Calculated results with some random noise added

approximate HSE06 gives the first-neighbour pair formed by a single C atom replacing Ge and the Al-on-Ge substitution in diamond-cubic Ge (Fd-3m) a Fermi-level-dependent binding energy at the valence band's top of 0.65 eV. approximate HSE06 predicts that a vacancy of In next to a vacancy of P in ZB InP (remark: v_In can rearrange into a lower defect) has a binding energy (Fermi level at the conduction band's bottom) of 1.73 eV. approximate HSE06 predicts that an extra O atom between lattice sites with Si substituting for Ga as its nearest neighbour in InGaZnO4 (P2/m) (an ordered alloy) has a position of the +1/-1 level above the VBM of 2.36 eV. approximate HSE06 gives the N_O-W_Hf complex in HfZrO4 (Pc) (an ordered alloy) (remark: some electrons of N_O–W_Hf(-5) may be the host's own; N_O–W_Hf(-5) may not be converged; some electrons of W_Hf(-4) may be the host's own; a level of N_O–W_Hf may be missing) a binding energy for N_O(-1) + W_Hf(-4) → N_O–W_Hf(-5) of -0.77 eV. approximate HSE06 gives a single S atom replacing Si as a nearest neighbour of Ni at an interstitial site in Si-I a ε(+1/0) referenced to the valence band edge of 0.54 eV. approximate HSE06 predicts that the Ga_Al-Si_Al pair in wurtzite AlN (P63mc) has a binding energy for E_F pinned at the valence band's top of -0.04 eV. approximate HSE06 gives a hydrogen atom at an interstitial site beside titanium on the silicon site in β-Si3N4 a pair binding energy for a Fermi level at mid-gap of 0.69 eV. approximate HSE06 gives a complex of substitutional Y on the Sn sublattice and the O vacancy in α-SnO (P4/nmm) (remark: Y_Sn–v_O(+3) has rearranged away from the named sites; Y_Sn–v_O(+1) has rearranged away from the named sites) a thermodynamic charge transition level (+3/+1) from the valence band of 0.16 eV. approximate HSE06 gives the Sn_Ga-V_N pair in wurtzite GaN (P63mc) a pair binding energy at total charge +2 of 0 eV. approximate r2SCAN gives mobile interstitial In in charge state +1 in hexagonal La2O3 an energy barrier for diffusion (excluding formation) (within the (0 0 1) plane) of 0.46 eV. approximate HSE06 gives aluminum on the magnesium site next to nitrogen at an oxygen site in MgO (Fm-3m) a binding energy (positive if they attract) (Fermi level at mid-gap) of 1.34 eV. approximate HSE06 gives C on O's site next to N on O's site in β-Ga2O3 (C2/m) a transition level above valence band (+1/-1) of 3.04 eV. approximate r2SCAN gives As on interstitial sites [+5] in Al2O3 (corundum) (remark: r2SCAN's barrier changed by +0.56 eV from the smaller supercell to the larger, so it may not be converged in the cell's size) a migration enthalpy (in all three dimensions) of 3.75 eV. approximate HSE06 gives a nitrogen atom occupying an oxygen site next to scandium at a hafnium site in HfO2 (Pca21) a binding energy of the pair in charge state +2 of 1.2 eV. approximate HSE06 predicts that C on O's site next to interstitial Na in α-quartz SiO2 has a binding energy (positive if they attract) (between neutral defects) of 3.6 eV. approximate HSE06 gives a nearest-neighbor pair of a C_i interstitial and substitutional titanium on the silicon sublattice in 4H-SiC (P63mc) an energy lowering upon pairing, Ti_Si(0) + C_i(-1) → Ti_Si–C_i(-1) of 1.4 eV. approximate r2SCAN predicts that interstitial He diffusion in YF3 (Pnma) (orthorhombic, charge 0) has a hopping barrier for long-range diffusion (along [0 1 0]) of 0.9 eV. approximate HSE06 predicts that sulfur at a carbon site next to sulfur on the carbon site in diamond has a binding energy of the -1 complex of 2.73 eV. approximate r2SCAN gives the +2 state of S in interstitial configuration in LiTaO3 (rhombohedral) a migration enthalpy (in all three dimensions) of 0.58 eV. approximate r2SCAN predicts that S_N with a neighbouring V_N, q = +2 in BN (F-43m) (zinc-blende) has a migration barrier (in all three dimensions) of 7.56 eV. approximate r2SCAN predicts that the interstitial He atom in Al (Fm-3m) (fcc) has a diffusion barrier (in all three dimensions) of 0.22 eV. approximate HSE06 gives a complex of a C_O substitution and Ti replacing a Zr atom in baddeleyite (ZrO2) (remark: the host may rearrange around C_O(+4)) a binding energy of the complex formed via C_O(+4) + Ti_Zr(0) → C_O–Ti_Zr(+4) of 1.13 eV. approximate r2SCAN predicts that the F_O–V_O complex, q = +3 in LaAlO3 (R-3c) (rhombohedral) (remark: The guest and the vacancy have formal charges of one sign, so they may repel, and be kept together only by the definition) has a kinetic barrier to long-range diffusion (in all three dimensions) of 1.02 eV. approximate HSE06 predicts that a complex of the Ti monovacancy and the F-on-O substitution at nearest-neighbour separation in rutile TiO2 (P42/mnm) (remark: sensitive to the host's soft mode; F_O–v_Ti(+2) can rearrange into a lower defect; the host may rearrange around F_O–v_Ti(+2); a lower state of F_O–v_Ti(+2) may be missing; the host may rearrange around F_O–v_Ti(+1); F_O–v_Ti can rearrange into a lower defect) has a +2/+1 thermodynamic level (from VBM) of 0.03 eV. approximate HSE06 predicts that Cu on Zn's site next to a vacancy of Zn in wurtzite ZnO has a position of the 0/-1 level above the VBM of 0.52 eV. approximate HSE06 predicts that a nearest-neighbor pair of fluorine on the oxygen site and a F_O substitution in quartz-type GeO2 has a binding energy, neutral complex from neutral partners of 2.43 eV. approximate HSE06 predicts that the 1NN complex of B occupying one Si site with the P_Si substitutional defect in sinoite (Si2N2O) has a binding energy (positive if they attract) (Fermi level at mid-gap) of 1.48 eV.